ML-r²SCAN gives a neutral vacancy on the Zr sublattice (V$_{\mathrm{Zr}}$) in InIr$_{2}$Zr [Fm-3m] (Zr-rich regime) a formation energy of 3.00 eV. ML-r²SCAN predicts that a neutral vacancy on the S sublattice (V$_{\mathrm{S}}$) in Mo$_{3}$SnS$_{4}$ [P1] (S-rich regime) has a formation energy of 2.96 eV. ML-r²SCAN predicts that a neutral vacancy on the N sublattice (V$_{\mathrm{N}}$) in YTa$_{5}$N$_{3}$ [C2/m] (N-rich regime) has a formation energy of 3.36 eV. ML-r2SCAN+rVV10 predicts that a neutral vacancy on the Sb sublattice (V$_{\mathrm{Sb}}$) in AgSbTe$_{3}$ [P-1] (Sb-rich regime) has a formation energy of 0.95 eV. ML-r2SCAN+rVV10 gives a neutral vacancy on the S sublattice (V$_{\mathrm{S}}$) in silver orthothiophosphate [I4/mcm] (S-rich regime) a formation energy of 1.32 eV. ML-r²SCAN gives a neutral O vacancy in Sr4Ca2Te3O12 [I4/mmm] (O-rich) a formation energy of 2.77 eV. ML-r²SCAN gives a neutral vacancy on the Zn sublattice (V$_{\mathrm{Zn}}$) in Zn$_{2}$CaGe$_{2}$ [C2/m] (Zn-rich regime) a formation energy of 0.21 eV. ML-r2SCAN+rVV10 gives a neutral vacancy on the Se sublattice (V$_{\mathrm{Se}}$) in BiNaSe$_{2}$ [R-3m] (Se-rich regime) a formation energy of 2.41 eV. ML-r2SCAN+rVV10 gives a neutral Se vacancy in SmScSeS2 [Pna21] (Se-rich) a formation energy of 4.35 eV. ML-r2SCAN+U predicts that a neutral vacancy on the O sublattice (V$_{\mathrm{O}}$) in NiLaSrSbO$_{6}$ [P2$_{1}$] (O-rich regime) has a formation energy of 4.29 eV. ML-r²SCAN predicts that a neutral vacancy on the O sublattice (V$_{\mathrm{O}}$) in Mg$_{2}$O$_{11}$Se$_{3}$ [P2$_{1}$/c] (O-rich regime) has a formation energy of 0.96 eV. ML-r²SCAN gives a neutral vacancy on the Fe sublattice (V$_{\mathrm{Fe}}$) in FeHfB$_{2}$ [Pnma] (Fe-rich regime) a formation energy of 1.98 eV. ML-r²SCAN predicts that a neutral vacancy on the O sublattice (V$_{\mathrm{O}}$) in CaMn$_{2}$O$_{3}$ [P-3m1] (O-rich regime) has a formation energy of 5.62 eV. ML-r²SCAN gives a neutral Mo vacancy in ZnMoP [Pnma] (Mo-rich) a formation energy of 1.02 eV. ML-r²SCAN predicts that a neutral vacancy on the Zn sublattice (V$_{\mathrm{Zn}}$) in Al$_{2}$ZnRh$_{2}$Li$_{2}$Si [P-4m2] (Zn-rich regime) has a formation energy of 0.55 eV. ML-r²SCAN gives a neutral vacancy on the Y sublattice (V$_{\mathrm{Y}}$) in Bi$_{2}$RhNiY$_{2}$ [P-4m2] (Y-rich regime) a formation energy of 3.69 eV.